compound & space group & method & energy of formation [eV/atom] \\
\hline
Zn4Ga3 & Immm & ML-r²SCAN & 0.11 \\